# Machine-learning estimates for known or invented materials

ML-r2SCAN+rVV10 gives amorphous Hf53Al39Si8 oxynitride with 50% N (remark: a learned potential made the glass) a formation energy of -2.45 eV/atom.
ML-r2SCAN+rVV10 gives amorphous In54Ga34Sn12 oxide (remark: a learned potential made the glass) a formation energy of -1.85 eV/atom.
ML-r2SCAN+rVV10 gives Al–Na–Si–O glass (32.3 at.% Al, 5.4 at.% Na, 3.7 at.% Si and 58.6 at.% O) (remark: a learned potential made the glass) a formation energy of -3.11 eV/atom.
ML-r2SCAN+rVV10 gives amorphous C34H34Ga32 at 2.080 g/cm³ (remark: a learned potential made the glass) a formation energy of 0.13 eV/atom.